A machine-learned model estimated all of the following values to approximate the stated functional; they are not calculations or measurements. Some random noise has been added.

ML-predicted r²SCAN+rVV10 puts the interfacial work of separation (both surfaces relaxed, impurity retained by the one that binds it more strongly) for a film of AgMg(110) on Mg-terminated MgB2(0001) (aluminium diboride type) with 1.3e15 boron atoms per square centimetre at the interface (remark: this method has passed no lab check, and failed one on pairs that react) at 1.6 J/m².
For substitutional tellurium at the boundary between SiGe(001) and a film of Er (remark: an idealized interface), the ML-predicted r2SCAN solute segregation energy (energy with the dopant at its preferred interface site less that with it in the semiconductor) is about -4.5 eV.
Estimated binding energy (positive if they attract) (between neutral defects) for a tantalum–phosphorus defect pair (Ta_Ga–P_N) in GaN (ML-predicted HSE06): 0.39 eV.
For Ni3Sb on Si(001) with the Sn_Si substitutional defect at the interface (remark: an idealized interface), we find the ML-predicted r2SCAN interface segregation energy (lowest-energy interface site minus semiconductor bulk site) to be 0.2 eV.
Result for the Au(111)/CoSi(110) (FeSi type) stack with 0.91 ML of oxygen between the layers (remark: this method has passed no lab check, and failed one on pairs that react), ML-predicted r²SCAN+rVV10 level, interfacial work of separation (both surfaces relaxed, impurity retained by the one that binds it more strongly): about 0.4 J/m².
Our ML-predicted HSE06 estimate of the interstitial binding energy (relative to the existing neutral cluster and a distant neutral interstitial, positive if bound) for one zirconium atom in an interstitial position held at a vacancy decorated with three N on adjacent substitutional sites in diamond-cubic germanium (Fd-3m) is about 4.4 eV.
Note that the ML-predicted r2SCAN dopant segregation energy for selenium occupying one Si site at the Si(111) face beneath a layer of ZrC (rock salt) (remark: an idealized interface) is -2.6 eV.
With ML-predicted r2SCAN, the solute segregation energy (energy with the dopant at its preferred interface site less that with it in the semiconductor) for the tin-on-Si substitution at the interface of TiAl (L10) on Si(111) (remark: an idealized interface) is -0.5 eV.
System: a Ga_Ge-Sn_Ge pair in α-germanium; functional: ML-predicted HSE06; binding energy of the complex (energy cost of separating the pair) for neutral defects: 0.1 eV.
Estimated attachment energy (one extra neutral interstitial joining a neutral cluster, positive if bound) for the Nb_i defect added to a vacancy whose nearest neighbours include one Al in diamond cubic Si (Fd-3m) (ML-predicted HSE06): 2.2 eV.
ML-predicted HSE06 predicts the binding energy for neutral defects (positive = bound) for a H_Ge-Zr_Si pair in zinc-blende Si0.5Ge0.5 (an ordered alloy) to be 2.60 eV.
Note on Mo on Zr's site next to interstitial Pt in ZrSiO4 (I41/amd): binding energy (positive if they attract) (between neutral defects) with ML-predicted HSE06 is 4.43 eV.
In ML-predicted HSE06, the binding energy of the complex (neutral defects, positive means attraction) associated with a defect pair of a Hf interstitial and a substitutional Ni atom (Hfᵢ–Ni_Ge) in Ge is 1.97 eV.
ML-predicted r2SCAN predicts the interface segregation energy (lowest-energy interface site minus semiconductor bulk site) for an interstitial hydrogen atom at the buried interface of ZrSi-covered Ge(111) (remark: an idealized interface) to be -1.1 eV.
